Predictions of a model fitted to DFT for possibly hypothetical materials (not first-principles results).

ML-r2SCAN meta-GGA run on CuLiF3 (space group I4/mcm) finished: electron effective mass m* = 8.8 m₀
ML-r2SCAN+rVV10 run on C16H24I4N2Zn (space group P1) finished: electron effective mass m* = 5.8 m₀
ML-r2SCAN+rVV10 run on Sn3B4Se4O8 (space group R-3) finished: electron effective mass m* = 0.52 m₀
ML-r2SCAN meta-GGA run on Ni5Nb3Sb5 (space group C2) finished: electron effective mass m* = 1.02 m₀
ML-r2SCAN+rVV10 run on Cs7Tl7InAsS7O32 (space group P-1) finished: electron effective mass m* = 1.50 m₀
ML-r2SCAN+rVV10 run on In5AgS4Se4 (space group P-42m) finished: electron effective mass m* = 0.163 m₀
ML-r2SCAN+rVV10 run on C4H17Al11 (space group P2_1/m) finished: electron effective mass m* = 0.88 m₀
ML-r2SCAN meta-GGA run on HScS2 (space group R3m) finished: electron effective mass m* = 0.88 m₀
ML-r2SCAN meta-GGA run on InRbBr4 (space group Pnna) finished: electron effective mass m* = 0.51 m₀
ML-r2SCAN meta-GGA run on EuLiP2O7 (space group P2_1/c) finished: electron effective mass m* = 22.6 m₀
ML-r2SCAN meta-GGA run on MgSiO3 (space group C2/m) finished: electron effective mass m* = 0.43 m₀
ML-r2SCAN, over all directions run on LiDySe2 (space group P-42_1m) finished: electron effective mass m* = 0.51 m₀
ML-r2SCAN+U run on WZnO3 (space group C2/m) finished: electron effective mass m* = 2.49 m₀
ML-r2SCAN meta-GGA run on Y3Sc2N5 (space group Ibam) finished: electron effective mass m* = 0.34 m₀
ML-r2SCAN+rVV10 run on RuY6I10 (space group P-1) finished: electron effective mass m* = 7.2 m₀
ML-r2SCAN+U run on Cr8YLa7O24 (space group C2/c) finished: electron effective mass m* = 3.0 m₀
ML-r2SCAN+rVV10 run on C3H9Ge3O2 (space group P212121) finished: electron effective mass m* = 1.83 m₀
ML-r2SCAN+U run on SnCrSr2O6 (space group P4/mmm) finished: electron effective mass m* = 7.1 m₀
ML-HSE06 with spin-orbit coupling where it matters, over all directions run on GaZn2O2N (space group Cmc2_1) finished: electron effective mass m* = 0.228 m₀
ML-r2SCAN meta-GGA run on Al4CdP4Se (space group R3m) finished: electron effective mass m* = 0.46 m₀
ML-r2SCAN+U run on FeCo3Ba6O12 (space group C2) finished: electron effective mass m* = 25.1 m₀
ML-r2SCAN meta-GGA run on zinc antimonite (ZnSb2O4) (space group P4_2/mbc) finished: electron effective mass m* = 1.15 m₀
ML-r2SCAN meta-GGA run on DyEr3Au4S8 (space group P42/nnm) finished: electron effective mass m* = 0.41 m₀
ML-r2SCAN meta-GGA run on CaGe2B2O8 (space group P-1) finished: electron effective mass m* = 0.55 m₀
ML-r2SCAN meta-GGA run on MgSr3Ge2O8 (space group C2/c) finished: electron effective mass m* = 0.41 m₀
ML-r2SCAN meta-GGA run on NaKP3 (space group Fmmm) finished: electron effective mass m* = 0.52 m₀
ML-r2SCAN+rVV10 run on magnesium iodide (MgI2) (space group P-3m1) finished: electron effective mass m* = 0.53 m₀
ML-r2SCAN meta-GGA run on TiLiKF6 (space group C2/c) finished: electron effective mass m* = 48 m₀
ML-r2SCAN+rVV10 run on Cs8TlInSb10 (space group R-3m) finished: electron effective mass m* = 0.90 m₀
ML-r2SCAN, over all directions run on Ta2Ca5H2O11 (space group P6_3/mmc) finished: electron effective mass m* = 2.10 m₀
ML-r2SCAN+rVV10 run on BiCe2Rb3As3S12 (space group C2/m) finished: electron effective mass m* = 38 m₀
ML-r2SCAN meta-GGA run on CuZnNa2F6 (space group P-1) finished: electron effective mass m* = 13.9 m₀